Learned estimates of DFT results for materials that may not exist (not calculations)

ML-DFT-HSE06 predicts that Y2OTeS (P4/nmm) has a predicted VBM–CBM gap of 0.99 eV.
ML-DFT-HSE06 gives HgV2F12 (P-1) a predicted VBM–CBM gap of 4.44 eV.
ML-DFT-HSE06 predicts that Ce2Fe2SeSO3 (I4/mmm) has a predicted VBM–CBM gap of 1.82 eV.
ML-DFT-HSE06 gives Cs3TaO4 (C2/c) a predicted VBM–CBM gap of 5.05 eV.
ML-DFT-HSE06 predicts that Zr3FCl7 (P3m1) has a predicted VBM–CBM gap of 1.68 eV.
ML-DFT-HSE06 gives Sc2MoO6 (I-42m) a predicted VBM–CBM gap of 4.22 eV.
ML-DFT-HSE06 predicts that RbGeAsCl6 (P312) has a predicted VBM–CBM gap of 3.96 eV.
ML-DFT-HSE06 gives Rb3(SH)S (P21/c) a predicted VBM–CBM gap of 2.93 eV.
ML-DFT-HSE06 gives SrBGeN3 (P2_1) a predicted VBM–CBM gap of 4.33 eV.
ML-DFT-HSE06 gives Cd8SiSe3S7 (Cmmm) a predicted VBM–CBM gap of 1.29 eV.
ML-DFT-HSE06 gives P4GeSeAs4 (R3m) a predicted VBM–CBM gap of 0.29 eV.
ML-GW (G0W0 from r2SCAN) gives CaZnO2 (P4/mmm) a predicted VBM–CBM gap of 2.66 eV.
ML-DFT-HSE06 predicts that FePF8 (P-1) has a predicted VBM–CBM gap of 5.22 eV.
ML-DFT-HSE06 gives NaZnSnAs (P2_12_12_1) a predicted VBM–CBM gap of 0.66 eV.
ML-DFT-HSE06 gives CdSnSBr2 (Cmcm) a predicted VBM–CBM gap of 2.78 eV.
ML-HSE06+D3 predicts that MgZnGa4Se8 (R-3m) has a predicted VBM–CBM gap of 0.60 eV.
ML-DFT-HSE06 predicts that ZnMn2Cl6 (Pnnm) has a predicted VBM–CBM gap of 4.84 eV.
ML-DFT-HSE06 gives CsMg4Sb2As (P4/mmm) a predicted VBM–CBM gap of 1.39 eV.
ML-DFT-HSE06 predicts that Ba2LaYS4 (P2/m) has a predicted VBM–CBM gap of 0.00 eV.
ML-DFT-HSE06 gives GdSn22NbO48 (Cmm2) a predicted VBM–CBM gap of 3.04 eV.
ML-DD-RSH-CAM with spin-orbit coupling predicts that TiOS (P2_1/m) has a predicted VBM–CBM gap of 1.60 eV.
ML-HSE06 with spin-orbit coupling gives AgAl5Se8 (F-43m) a predicted VBM–CBM gap of 1.32 eV.
ML-DD-RSH-CAM with spin-orbit coupling gives LiTaN2 (Pna2_1) a predicted VBM–CBM gap of 4.45 eV.
ML-DFT-HSE06 predicts that C32H26O8 (P-1) has a predicted VBM–CBM gap of 3.07 eV.
ML-DFT-HSE06 gives CoYSn4 (Cmmm) a predicted VBM–CBM gap of 0.00 eV.
ML-DFT-HSE06 predicts that Ba2SnN2 (Cmce) has a predicted VBM–CBM gap of 0.00 eV.
ML-HSE06+D3 predicts that Cu2TcBr6 (P2_1/c) has a predicted VBM–CBM gap of 1.81 eV.
ML-G0W0 with spin-orbit coupling predicts that Pb3GeTe3S (Cmm2) has a predicted VBM–CBM gap of 0.59 eV.
ML-DFT-HSE06 predicts that Ag2SiS3 (Cmc2_1) has a predicted VBM–CBM gap of 2.39 eV.
ML-DFT-HSE06 gives PbSnS2 (Pmn21) a predicted VBM–CBM gap of 1.17 eV.
ML-DFT-HSE06 gives Pr2Mo4O15 (Pbcn) (remark: 4f levels left out) a predicted VBM–CBM gap of 5.09 eV.
ML-DFT-HSE06 predicts that Ir2N (P-3m1) has a predicted VBM–CBM gap of 0.00 eV.